Machine-learning estimates, not calculations

Formula, System, Method, Migration barrier [eV]
bixbyite O₃Sc₂, "migration of the antimony interstitial, charge state +5", ML-predicted r2SCAN meta-GGA, 2.5